Throughout this document, values are a machine-learned model's estimates of what the named functional would produce, not calculations or measurements. Some random noise has been added.

The estimated r2SCAN data give the segregation energy (final minus initial energy as the dopant leaves the semiconductor interior for the best interface site) for the Nb interstitial at the interface of SiGe(001) with an overlayer of Hf2Ga (relaxed from COD 1524524) (remark: an idealized interface) as -3.1 eV.
The estimated r2SCAN+rVV10 work of separation (relaxed separated slabs minus the joined interface, per unit area, with the impurity on its preferred side) for the Cr(110)/YSi(111) (CrB structure) interface with an amount of B equivalent to 3/4 ML (remark: this method has passed no lab check, and failed one on pairs that react) is about 2.8 J/m².
Q: What is the estimated r2SCAN best-site segregation energy for interstitial Pd located at the Si(001)/amorphous Al0.6Nd0.4O1.5 boundary (remark: an idealized interface; a learned potential made the glass)? A: -0.3 eV.
We consider the first-neighbour pair formed by substitutional Cd on the C site and Fe occupying one C site in C (remark: all defects neutral), for which the estimated HSE06 pair binding energy is 2.7 eV.
Estimated HSE06 predicts the pairing energy (isolated neutral defects minus neutral pair, positive if bound) for a pair of adjacent defects in silicon comprising Ta at a site normally held by Si and the B_i defect to be 1.8 eV.
Modelling TiAl(101) on ZrO2-ended BaZrO3(001) (cubic perovskite structure) with 9.7 atoms of N per square nanometre where the two meet (remark: not checked against measurements) with estimated r2SCAN, one finds that the relaxed interfacial work of separation is 1.4 J/m².
Estimated r2SCAN+rVV10 relaxed work of separation for Ir(001) on rock salt-type VN(110) with 3.5 atoms of C per square nanometre where the two meet (remark: this method has passed no lab check, and failed one on pairs that react): 3.2 J/m2.
For Na(110) on TiSi2(001) (C54 structure) with 8.2e14 C atoms per square centimetre where the two meet (remark: this method has passed no lab check, and failed one on pairs that react), the relaxed work of separation (impurity left on the energetically preferred surface) expected from estimated r2SCAN+rVV10 is 1.23 J/m2.
For B on the Si sublattice at the interface that Si(001) forms with amorphous HfSiO4 (remark: an idealized interface; a learned potential made the glass), the estimated r2SCAN dopant segregation energy (best interface site relative to the semiconductor interior, negative if the interface is preferred) is -0.5 eV.
In the case of the Cu interstitial at the interface that Si(001) forms with amorphous TiO2 (remark: an idealized interface; a learned potential made the glass), the best-site segregation energy (interface minus semiconductor interior) from estimated r2SCAN is 0.2 eV.
The predicted segregation energy (dopant energy at the best interface site minus that inside the semiconductor) for one Zn atom in an interstitial position at the buried interface of YIn3 (relaxed from COD 1539399)-covered Si(110) (remark: an idealized interface), using estimated r2SCAN, is -2.71 eV.
Estimated r2SCAN | Sb at a site normally held by Ge located at the Ge(001)/TiSi2 boundary (remark: an idealized interface) | segregation energy per atom (most stable interface position minus a position inside the semiconductor) | -1.08 eV
